Approximate values from a learned model for materials that may not exist (not first-principles results)

Within ML-r2SCAN+rVV10, monoclinic La$_3$PPo$_2$ in C2/m is found to have a resistivity times mean free path along worst axis of 40 ×10⁻¹⁶ Ω m².

Within ML-r2SCAN, YbMnSb in P63/mmc is found to have a resistivity times mean free path along worst axis of 135 ×10⁻¹⁶ Ω m².